Estimates, from a fitted model

# ML-estimated band gap [eV]; ML-estimated heat conductivity [W/(m K)]; ML-estimated formation enthalpy [eV/atom]; ML-estimated mean atomic volume [Å³]; ML-estimated melting point T_m [kelvins]
ZnTi0.5Ge0.5O3 3.56 3.24 -2.3 10.41 1526
Cu₂CdGeO₄ 1.54 2.95 -1.2 12.78 1220
HZr₀.₅₈Mo₁.₄₂O₆ 3.49 2.54 -2.2 12.37 1181
AgZn2AlS4 3.25 1.75 -1.0 20.3 1493
Tl₂GeS₄ (C2/m, monoclinic) 2.05 0.73 -0.40 26.4 765
AgGaGeSeO3 2.75 1.09 -1.4 17.12 1187
LiZn2Bi3O7 2.80 1.32 -1.5 14.54 1160
MnH₂MoSN₇ 2.34 3.08 0.06 13.62 670
K2Zn3Ga4Se10 2.60 1.12 -0.9 25.9 1121
CuAs₃S₆ 1.51 1.84 -0.17 22.0 639
Bi₂Fe₂AlTaO₁₀ 2.30 1.70 -2.1 12.57 1425
Ge₄TePdS₅ 1.26 1.22 -0.38 23.0 831
Zn₀.₃₅Mn₀.₆₅Ga₂Se₄ 2.46 1.97 -0.80 24.5 1262
Nb₃Ca₃N₇ 1.56 5.5 -1.3 13.48 2003
Mo₂SO₃ 1.72 17.3 -1.8 12.62 1683
Nb₂KPS₁₀ 1.84 1.37 -0.8 23.6 973
Al₀.₁₄Ga₀.₈₆As 1.58 11.7 -0.45 22.6 1411
Zn₀.₅₉Hg₀.₄₁Se 0.98 1.07 -0.58 24.9 1308
GaAs₀.₈₅₈Sb₀.₁₄₂ (F4̄3m, cubic) 1.05 11.9 -0.37 23.5 1297
NaLaO₂ (sodium lanthanum oxide) 5.24 3.30 -3.0 15.98 2023
HgH₅Pt₂PO₃ 2.71 1.49 -0.8 12.06 693
Sb₁.₇Y₀.₃Se₃ 0.90 0.71 -0.50 27.1 1004
Ge0.5Sn0.5S 1.37 1.09 -0.46 22.6 919
ZrSe₀.₆S₁.₄ 1.51 6.1 -1.7 23.4 1561